At the ML-r²SCAN+rVV10 with HSE06 band edges level, Im-3m K(110) on F-43m BeTe(110) (remark: this method failed a lab check) shows an n-SBH of 0.7 eV.

At the ML-r²SCAN with hybrid band edges level, amorphous InLaSe3 on monolayer MoTe2 (remark: a learned potential made the glass; this method failed a lab check) shows a conduction band offset (insulator relative to the semiconductor) of 1.1 eV.